Estimated by a model fitted to DFT

Pnnm FeP2(010) on Pnma BaCu2Se2(001) by ML-predicted r2SCAN+rVV10 → interfacial work of separation 1.4 J/m²
CuAu(101) deposited on HfC(001) by ML-predicted r2SCAN+rVV10 (remark: this method has passed no lab check, and failed one on pairs that react) → interfacial work of separation 2.1 J/m²
film of BaCeO₃(001) [Pnma] on SrBi₂O₄(100) [C2/m] by ML-predicted r2SCAN+rVV10 → interfacial work of separation 0.5 J/m²
Rh(001) on CaSnO3(001) (orthorhombic perovskite structure) by ML-predicted r2SCAN+rVV10 (remark: this method failed a lab check: a work of adhesion's change between two substrates) → interfacial work of separation 2.3 J/m²
film of Co(110) [Fm3̄m] on Ge₄As₂Te₇(0001) [R3̄m] by ML-predicted r2SCAN+rVV10 (remark: this method failed a lab check: work of separation) → interfacial work of separation 1.8 J/m²
film of Ga(111) [Cmce] on FeNi₃(111) [Pm3̄m] by ML-predicted r2SCAN+rVV10 → interfacial work of separation 3.3 J/m²
film of HfO₂(111) [Fm3̄m] on Pr₂O₂S(0001) [P3̄m1] by ML-predicted r2SCAN+rVV10 → interfacial work of separation 1 J/m²
film of LaSF(001) [P4/nmm] on WO₃(001) [P4/nmm] by ML-predicted r2SCAN+rVV10 → interfacial work of separation 0.3 J/m²